At the ML-r²SCAN+rVV10 shifted to the HSE06 gap level, monoclinic Ge₁₀H₈CdCl₄Li₂ (P2₁/m, #11) shows a refractive index at 589 nm of 2.86.
At the ML-r²SCAN shifted to the HSE06 gap level, orthorhombic BNbO₄ (Pnc2, #30) shows a refractive index at 589 nm of 2.18.
At the ML-r²SCAN shifted to the HSE06 gap level, orthorhombic K₂PbMo₃O₁₂ (Pnma, #62) shows a refractive index at 589 nm of 2.01.
According to ML-r²SCAN shifted to the HSE06 gap with spin–orbit coupling, orthorhombic CsK₃Ca₆Bi₇Sb (Pnna, #52) has a refractive index at 589 nm of 3.22.
At the ML-r²SCAN shifted to the HSE06 gap level, monoclinic SrCa₂VO₆ (P2₁/c, #14) shows a refractive index at 589 nm of 2.39.
At the ML-r²SCAN+rVV10 shifted to the HSE06 gap level, monoclinic P₂O₂Cl₆ (P2₁/c, #14) shows a refractive index at 589 nm of 1.74.
According to ML-r²SCAN shifted to the HSE06 gap, tetragonal Ca₂AlTaO₆ (I4/m, #87) has a refractive index at 589 nm of 1.99.
At the ML-r²SCAN+rVV10 shifted to the HSE06 gap level, tetragonal Ba₄AsPo₂Br (I4/mmm, #139) shows a refractive index at 589 nm of 2.92.
According to ML-r²SCAN shifted to the HSE06 gap, orthorhombic lunar caustic (Pmmn, #59) has a refractive index at 589 nm of 1.95.
At the ML-r²SCAN shifted to the HSE06 gap level, tetragonal BaPrAlTiO₆ (P4mm, #99) shows a refractive index at 589 nm of 2.17.
According to ML-r²SCAN+U+rVV10 shifted to the HSE06 gap, rhombohedral manganous fluoride (R-3m, #166) has a refractive index at 589 nm of 1.53.
At the ML-r²SCAN shifted to the HSE06 gap level, Cs2CdPu3O12 (P-1) shows a refractive index at 589 nm of 2.26.